Formula, Space group, Theory, Result
triclinic O10Si2TiZn2Zr, P-1, ML-PBE0, optical dielectric constant 3.60
monoclinic Al3CaCe2NdO12Si, C2/c, ML-HSE06, optical dielectric constant 3.60
rhombohedral Ca3LiNbO6, R-3c, ML-HSE06, optical dielectric constant 3.68
hexagonal N2SeZr2, P63/mmc, ML-HSE06, optical dielectric constant 8.5
orthorhombic Cr3CuS5, Pna21, ML-r2SCAN and PBEsol+U, optical dielectric constant 15.3
Cs3NaCa8Cl20, Pm, ML-HSE06, optical dielectric constant 2.59
monoclinic CuK5O4, C2/m, ML-r²SCAN, electronic part of the relative permittivity at the r²SCAN level 3.22
rhombohedral AlBi2CoO6, R3, ML-r2SCAN+U and HSE06, optical dielectric constant 6.01